Properties predicted by machine learning for possibly hypothetical materials (not calculations).

ML-r²SCAN+rVV10 with HSE06 band edges gives an Au(100) contact to ML ZrSe2 (remark: this method failed a lab check) an electron barrier height of 0.29 eV.
ML-r²SCAN+rVV10 with HSE06 band edges gives a Co(10-10) contact to ML SnO (remark: this method failed a lab check) an electron barrier height of 1.78 eV.
ML-r²SCAN+rVV10 with HSE06 band edges gives a TaN(100) contact to ML MoSe2 (remark: this method failed a lab check) an electron barrier height of 0.46 eV.
ML-r²SCAN+rVV10 with HSE06 band edges gives a CoSi2(111) contact to ML BiOI (remark: this method failed a lab check) an electron barrier height of 0.06 eV.
ML-r²SCAN+rVV10 with HSE06 band edges predicts that a CoSi2(110) contact to ML InSe (remark: this method failed a lab check) has an electron barrier height of 0.51 eV.
ML-r²SCAN+rVV10 with HSE06 band edges gives a Cr(100) contact to ML HfS2 (remark: this method failed a lab check) an electron barrier height of 0.59 eV.
ML-r²SCAN+rVV10 with HSE06 band edges gives an Ag(100) contact to ML HfS2 (remark: this method failed a lab check) an electron barrier height of 0.25 eV.
ML-r²SCAN+rVV10 with HSE06 band edges gives monolayer MoSSe (S side down) on TaC(100) (remark: this method failed a lab check) an electron barrier height of 0.18 eV.
ML-r²SCAN+rVV10 with HSE06 band edges predicts that a ZrSiS contact to ML PbI2 (remark: this method failed a lab check) has an electron barrier height of 0.59 eV.
ML-r²SCAN+rVV10 with HSE06 band edges gives an AuIn2(111) contact to ML MoTe2 (remark: this method failed a lab check) an electron barrier height of 0.53 eV.
ML-r²SCAN+rVV10 with HSE06 band edges gives monolayer MoSe2 on TaN(110) (remark: this method failed a lab check) an electron barrier height of 0.57 eV.
ML-r²SCAN+rVV10 with HSE06 band edges predicts that a Co(0001) contact to ML PbI2 (remark: this method failed a lab check) has an electron barrier height of -0.04 eV.